amorphous As16Te61Se23 was studied in ML-r²SCAN+rVV10 (remark: a learned potential made the glass), where its density equals 5.3 g/cm³.

Si7As11Se60S22 glass was studied in ML-r²SCAN+rVV10 (remark: a learned potential made the glass), where its density equals 3.6 g/cm³.

(La2O3)0.78(Bi2O3)0.13(Al2O3)0.09 glass was studied in ML-r²SCAN+rVV10 (remark: a learned potential made the glass), where its density equals 6.4 g/cm³.

(Ga2O3)0.29(SiO2)0.426(SnO2)0.284 glass was studied in ML-r²SCAN+rVV10 (remark: a learned potential made the glass), where its density equals 4.4 g/cm³.

amorphous Ni41Nb32P27 oxide was studied in ML-r²SCAN+rVV10 (remark: a learned potential made the glass), where its density equals 4.1 g/cm³.

La0.6Y0.21Sr0.19O0.717N0.459 glass was studied in ML-r²SCAN+rVV10 (remark: a learned potential made the glass), where its density equals 5.5 g/cm³.

glassy Fe57Ta28B15 was studied in ML-r2SCAN (remark: a learned potential made the glass), where its density equals 11.2 g/cm³.

(TeO2)0.795(B2O3)0.127(P2O5)0.078 glass was studied in ML-r²SCAN+rVV10 (remark: a learned potential made the glass), where its density equals 4.8 g/cm³.

Within ML-r²SCAN+rVV10, Al0.53Hf0.47O1.394N0.227 glass (remark: a learned potential made the glass) is found to have a density of 6.7 g/cm³.

Within ML-r²SCAN+rVV10, amorphous Si73Pb14P13 oxide (remark: a learned potential made the glass) is found to have a density of 3.1 g/cm³.

amorphous Sb8Sn92 was studied in ML-r²SCAN+rVV10 (remark: a learned potential made the glass), where its density equals 6.1 g/cm³.

(Al2O3)0.64(Na2O)0.36 glass was studied in ML-r²SCAN+rVV10 (remark: a learned potential made the glass), where its density equals 2.7 g/cm³.

Within ML-r²SCAN+rVV10, Ge25Si18Te16S41 glass (remark: a learned potential made the glass) is found to have a density of 3.3 g/cm³.

amorphous Si59Y35Mg6 oxynitride with 42% N was studied in ML-r²SCAN+rVV10 (remark: a learned potential made the glass), where its density equals 3.8 g/cm³.

Within ML-r2SCAN, amorphous Mo59N22Si8B11 (remark: a learned potential made the glass) is found to have a density of 8.4 g/cm³.

Within ML-r²SCAN+rVV10, amorphous Ge17Si5Te42S36 (remark: a learned potential made the glass) is found to have a density of 4.1 g/cm³.

glassy Ni52Y40Ta8 was studied in ML-r2SCAN (remark: a learned potential made the glass), where its density equals 7.1 g/cm³.

amorphous Ge82Si10Ti5Bi3 oxide was studied in ML-r²SCAN+rVV10 (remark: a learned potential made the glass), where its density equals 3.6 g/cm³.

amorphous Sb24Si9Te64S3 was studied in ML-r²SCAN+rVV10 (remark: a learned potential made the glass), where its density equals 5.4 g/cm³.

(Nb2O5)0.59(La2O3)0.41 glass was studied in ML-r²SCAN+rVV10 (remark: a learned potential made the glass), where its density equals 5.3 g/cm³.

Within ML-r²SCAN+rVV10, (SnO2)0.349(In2O3)0.163(MgO)0.314(WO3)0.174 glass (remark: a learned potential made the glass) is found to have a density of 6.2 g/cm³.

Within ML-r²SCAN+rVV10, (In2O3)0.44(WO3)0.4(P2O5)0.16 glass (remark: a learned potential made the glass) is found to have a density of 5.9 g/cm³.

Within ML-r²SCAN+rVV10, (ZrO2)0.95(GeO2)0.05 glass (remark: a learned potential made the glass) is found to have a density of 5.5 g/cm³.

amorphous Hf35Si12As53 was studied in ML-r²SCAN+rVV10 (remark: a learned potential made the glass), where its density equals 8.8 g/cm³.

Within ML-r2SCAN, glassy Co63Fe13Ge5B19 (remark: a learned potential made the glass) is found to have a density of 8.2 g/cm³.

amorphous Zr88La12 oxynitride with 20% N was studied in ML-r²SCAN+rVV10 (remark: a learned potential made the glass), where its density equals 5.6 g/cm³.

amorphous Zn84As16 oxide was studied in ML-r²SCAN+rVV10 (remark: a learned potential made the glass), where its density equals 5.3 g/cm³.

amorphous Hf58Si24Fe18 oxide was studied in ML-r²SCAN+rVV10 (remark: a learned potential made the glass), where its density equals 7.0 g/cm³.

glassy Fe78Si7B15 was studied in ML-r2SCAN (remark: a learned potential made the glass), where its density equals 7.2 g/cm³.

Within ML-r²SCAN+rVV10, (In2O3)0.613(SiO2)0.387 glass (remark: a learned potential made the glass) is found to have a density of 5.8 g/cm³.

Within ML-r²SCAN+rVV10, (B2O3)0.681(TeO2)0.319 glass (remark: a learned potential made the glass) is found to have a density of 2.9 g/cm³.

Zr13Se49S38 glass was studied in ML-r²SCAN+rVV10 (remark: a learned potential made the glass), where its density equals 3.7 g/cm³.